Machine-learning estimates, not calculations

ML-r²SCAN run on rhombohedral YOF [R-3m, #166], interstitial palladium diffusion, neutral charge state finished: migration barrier = 1.36 eV
ML-predicted r²SCAN run on tetragonal SrTiO3 [I4/mcm, #140], diffusion of oxygen-site fluorine via oxygen vacancies, 3+ charge state finished: migration barrier = 0.63 eV